# Values estimated by a neural network for real and hypothetical materials

ML-DFT (r2SCAN) run on Mg8Ag4B (I4/m, no. 87) finished: isochoric specific heat capacity (298 K) = 0.467 J/g·K
ML-r2SCAN+rVV10 run on Ca3SnS4 (P4/mmm, no. 123) finished: isochoric specific heat capacity (298 K) = 0.503 J/g·K
ML-r2SCAN+rVV10 run on TlSbGa2S6 (P-1, no. 2) finished: isochoric specific heat capacity (298 K) = 0.346 J/g·K
ML-DFT (r2SCAN) run on Lu3GaMo5 (P-6) finished: isochoric specific heat capacity (298 K) = 0.199 J/g·K